Machine-learning estimates, not calculations

formula & space group & system & theory & migration barrier [eV] \\
\hline
4H-carborundum & No. 186 & interstitial Mg (Mg$_{i}$) diffusion, charge state +2 & ML-DFT-HSE06 & 2.52 \\